ML-HSE06 + spin-orbit coupling gives the AlxGa1−xAs (x = 0.1875)/InxGa1−xP (x = 0.4375) heterojunction, (001) orientation, at the in-plane lattice constant of GaAs (remark: this method failed a lab check) a conduction-band edge of In0.4375Ga0.5625P above that of Al0.1875Ga0.8125As of 0.07 eV.
ML-HSE06 + spin-orbit coupling gives the In0.0625Al0.9375As0.875Sb0.125/In0.3125Al0.6875As0.5Sb0.5 heterojunction, (001) orientation, at the in-plane lattice constant of GaAs (remark: this method failed a lab check) a conduction-band edge of In0.3125Al0.6875As0.5Sb0.5 above that of In0.0625Al0.9375As0.875Sb0.125 of 0.02 eV.
ML-HSE06 + spin-orbit coupling gives Hg0.1875Mg0.8125Se/Al0.625Ga0.375As0.5Sb0.5 on InP(001) (remark: this method failed a lab check) a conduction-band edge of Al0.625Ga0.375As0.5Sb0.5 above that of Hg0.1875Mg0.8125Se of 0.71 eV.
ML-HSE06 + spin-orbit coupling predicts that the GaSb/In0.1875Al0.8125As0.375Sb0.625 heterojunction, (001) orientation, at the in-plane lattice constant of GaSb (remark: this method failed a lab check) has a conduction-band edge of In0.1875Al0.8125As0.375Sb0.625 above that of GaSb of 0.32 eV.
ML-HSE06 + spin-orbit coupling predicts that the In0.25Al0.5625Ga0.1875Sb/InP1−xSbx (x = 0.5) heterojunction, (110) orientation, at the in-plane lattice constant of InP0.5Sb0.5 (remark: this method failed a lab check) has a conduction-band edge of InP0.5Sb0.5 above that of In0.25Al0.5625Ga0.1875Sb of -0.88 eV.
ML-HSE06 + spin-orbit coupling gives the AlxGa1−xAs (x = 0.5)/InxAl1−xAs (x = 0.3125) heterojunction, (001) orientation, at the in-plane lattice constant of AlAs0.875Sb0.125 (remark: this method failed a lab check) a conduction-band edge of In0.3125Al0.6875As above that of Al0.5Ga0.5As of -0.03 eV.
ML-HSE06 + spin-orbit coupling predicts that In0.25Al0.125Ga0.625As/In0.5Al0.5P on GaAs(001) (remark: this method failed a lab check) has a conduction-band edge of In0.5Al0.5P above that of In0.25Al0.125Ga0.625As of 0.24 eV.
ML-HSE06 + spin-orbit coupling predicts that InAs0.1875P0.8125/Al0.6875Ga0.3125As0.625P0.375 on GaAs(110) (remark: this method failed a lab check) has a conduction-band edge of Al0.6875Ga0.3125As0.625P0.375 above that of InAs0.1875P0.8125 of 0.42 eV.